# Learned estimates of DFT results for known or invented materials (not calculations)

Calculations on a (10-1) slab of monoclinic Bi2O3 (bismuth oxide) [C2/c, No. 15] (from the bulk band edges) with ML-hybrid DFT (HSE06) yield an ionization potential of 5.47 eV.